formula & symmetry & method & ionic dielectric constant \\
\hline
ZrMn$_3$I$_6$O$_4$ & No. 50 & ML-r²SCAN and r²SCAN+rVV10 & 5.9 \\
Cr$_2$FeB$_9$H$_3$O$_6$ & No. 2 & ML-r²SCAN & 2.48 \\
KYTe$_2$ & No. 166 & ML-r²SCAN and r²SCAN+rVV10 & 5.7 \\
CrSnMoO$_6$ & No. 102 & ML-r²SCAN+U and HSE06 & 12.9 \\